Output of a DFT surrogate for real and hypothetical materials:

[ML-r2SCAN+rVV10] monolayer SnS on Pd(110): work of separation without relaxation = 3.01 J/m^2
[ML-r2SCAN+rVV10] ZrSe2 monolayer contacted by TiN (100): work of separation without relaxation = 1.00 J/m^2
[ML-r2SCAN+rVV10] monolayer GeS on Pt(100): work of separation without relaxation = 3.13 J/m^2
[ML-r2SCAN+rVV10] BiOBr monolayer contacted by NiSi2 (111): work of separation without relaxation = 0.27 J/m^2
[ML-r2SCAN+rVV10] WSSe monolayer (S side down) contacted by Nb2CS2: work of separation without relaxation = 0.34 J/m^2
[ML-r2SCAN+rVV10] PtS2 monolayer contacted by VTe2: work of separation without relaxation = 0.29 J/m^2
[ML-r2SCAN+rVV10] BiOCl monolayer contacted by Os (10-10): work of separation without relaxation = 0.63 J/m^2
[ML-r2SCAN+rVV10] PtS2 monolayer contacted by NiAl (110): work of separation without relaxation = 1.35 J/m^2
[ML-r2SCAN+rVV10] PtSe2 monolayer contacted by TaSe2: work of separation without relaxation = 0.30 J/m^2
[ML-r2SCAN+rVV10] BiOBr monolayer contacted by TiTe2: work of separation without relaxation = 0.22 J/m^2
[ML-r2SCAN+rVV10] GaTe monolayer contacted by Pb (111): work of separation without relaxation = 0.33 J/m^2
[ML-r2SCAN+rVV10] monolayer HfS2 on Tl(0001): work of separation without relaxation = 0.56 J/m^2